All results below come from a machine-learned surrogate that estimates what the named method would give; none is a calculation or measurement. Some random noise has been added.

System: an extra Ru atom between lattice sites at the buried interface of Pt3Si (cementite type)-covered Ge(111) (remark: an idealized interface); functional: surrogate r2SCAN; bulk-to-interface transfer energy (dopant energy at the best interface site minus that in the semiconductor): about -3.1 eV.
Using surrogate r2SCAN+rVV10, we find that the impurity-modified work of separation for Rh(111)/baddeleyite-type ZrO2(-111) with 1.4e15 atoms/cm² of Ti between film and substrate (remark: this method failed a lab check: a work of adhesion's change between two substrates) is 2.77 J/m2.
According to surrogate r2SCAN, the dopant segregation energy (positive if the dopant prefers the semiconductor interior to every interface site) for the Sc interstitial at the interface between Pd and Si(110) (remark: an idealized interface) equals -2.5 eV.
The table lists the surrogate r2SCAN relaxed work of separation (cost per unit area of detaching the film, with the impurity on the more favourable face) for the Ag(111)/Mo-ended Mo3Si(001) (A15 structure) interface after the addition of O at a coverage of 0.95 ML (remark: not checked against measurements) as about 0.32 J/m2.
The entry for the amorphous Ti0.6Zn0.4O1.6/SiGe(001) heterointerface hosting a single Be atom replacing Si (remark: an idealized interface; a learned potential made the glass) records the surrogate r2SCAN segregation energy (best interface site versus semiconductor bulk, negative values favour pile-up) as -1.09 eV.
This section concerns one N atom in an interstitial position with one Ag atom in an interstitial position as its nearest neighbour in germanium, whose pair binding energy (energy of the isolated neutral defects minus that of the neutral pair) in surrogate HSE06 is 1.4 eV.
With surrogate HSE06, the neutral-state binding energy for Ag on a host lattice site and substitutional Ti on the Ge site in adjacent positions in the germanium lattice is 0.4 eV.
Note on an interstitial Pd atom at the interface that Si(001) forms with TaC (remark: an idealized interface): dopant segregation energy (positive if the dopant prefers the semiconductor interior to every interface site) with surrogate r2SCAN is -1.9 eV.
The relaxed film-substrate work of separation for the Pb(111)/rutile-type MgF2(110) stack with Mn at a dose of 3.8e14 cm^-2 between the layers (remark: not checked against measurements), according to surrogate r2SCAN, is about 0.3 J/m².
Note on the nearest-neighbour pair of the S_i defect and the Na_i defect in bulk 2H-WSe2: pair binding strength (energy by which the neutral pair lies below its separate neutral constituents) with surrogate HSE06 is about 0.26 eV.
